Hf5Ti5Nb5V4Ga5 (P1) | ML-DFT-r2SCAN | shear modulus G 57 GPa
C3H3LiFeO6 (Pbam) | ML-r²SCAN+U+rVV10 (remark: without LO-TO splitting) | highest-frequency Γ mode without LO–TO splitting 3214 cm-1
F in the Al matrix (T = 400 K) | ML-DFT-r2SCAN | free energy change per solute atom on segregation from the bulk to grain boundaries -0.79 eV
CsK2LaBr6 (R3) | ML-r²SCAN+rVV10 | predicted band-gap energy 4.58 eV
ScHSe (P-6m2), carriers: holes | ML-HSE06 with spin-orbit coupling where it matters, averaged at 300 K, over all directions | direction-averaged hole mass from HSE06 0.184 m₀
GaSb (001) with a PtSn overlayer | ML-DFT-r2SCAN | γ_int 0.52 J/m2
BeTiO3 (R3c), (11-20) surface | an ML model of the study of adsorption in HSE06+D4 (starting from r²SCAN+rVV10's structures) | HSE06+D4 adsorption energy of hydrogen 0.15 eV
Na2ZnPo2 (Ibam) | ML-DFT-r2SCAN | predicted band-gap energy 1.31 eV
In47Ta5Te17Se31 glass | ML-r²SCAN+rVV10 (remark: a learned potential made the glass) | mass density 6.18 g/cc
a-ZrO2 with a crystalline Ti3HfN4 metal gate | ML-DFT-r2SCAN (remark: a learned potential made the glass) | unrelaxed Wad 2.23 J/m2
RaGa2Te2Se2(011) slab (Cccm) | ML-r²SCAN+rVV10 | surface energy γ 0.35 J/m2
Be2NOF5 (Fddd) | ML-DD-r²SCANH with spin-orbit coupling | predicted band-gap energy 8.85 eV
MgAs4(001) slab (P2_1/c), from the bulk band edges | ML-DFT-HSE06 | valence band maximum below the vacuum level 4.81 eV
Ni15PdAl4 (P4/mmm) | ML-DFT-r2SCAN | predicted band-gap energy 0.00 eV
K3AuSb2 (C2/c), interstitial K | ML-DD-RSH-CAM (remark: further charges may be stable) | (+1/0) CTL above the VBM 1.56 eV
I4_1/a BaMoO4 (001) deposited on F-43m InSb (100) | ML-r²SCAN+rVV10 (remark: this method failed a lab check) | work of separation 0.45 J/m2